Approximate values: calculated results with some random noise added.

The predicted E_seg per defect for Cu Σ11(113) GB + O_i (site 1) + O_i (site 2) in a ×2 cell, using approximate r2SCAN, is -1.0 eV.
Note that the approximate r2SCAN highest transition-state energy among solute hops for vacancy-mediated sulfur diffusion on the oxygen sublattice in corundum aluminum(III) oxide (R-3c, q = 0) (remark: At the highest saddle the closed shell isn't the lowest electronic state) is 4.5 eV.
For the (0/-) thermodynamic transition level above the valence band edge of the complex formed by an indium atom occupying a gallium lattice site and a magnesium atom occupying a gallium lattice site (InGa–MgGa) in β-gallium sesquioxide, approximate PBE0 yields 0.92 eV.
In the approximate r²SCAN with HSE06 band edges description of PdSi on Si(001), with segregated S (remark: this method failed its lab check), the hole barrier height is 0.3 eV.
Evaluating the dopant segregation energy referenced to the bulk for Sn for Si in plane 2 (site 3, with 2 Ti and 3 Si as neighbours) at a contact of amorphous Ti0.50Si0.50 on Si, sample 23 with approximate r²SCAN (VASP, relaxed) gives -0.02 eV.
This section concerns the As(0001)/ML HfS2 contact (remark: this method failed a lab check: a barrier's change between two contacts, against spectra), whose electron barrier height in approximate r²SCAN+rVV10 with HSE06 band edges is about 0.21 eV.
We report the approximate PBE0 pair binding energy for (Al_Si–Al_Si) (q = +2) from Al_Si (q = +1) + Al_Si (q = +1) (isolated defects minus complex) for Al on Si's site next to Al on Si's site in ZrSiO4 (I41/amd) (remark: Al_Si–Al_Si(+2) can rearrange into a lower defect; the host may rearrange around Al_Si–Al_Si(+2)) as 1.31 eV.
Approximate r2SCAN puts the migration energy (Em) parallel to [0 0 1] for copper diffusing interstitially in rutile titanium(IV) oxide (P4_2/mnm, q = +1) at about 0.3 eV.
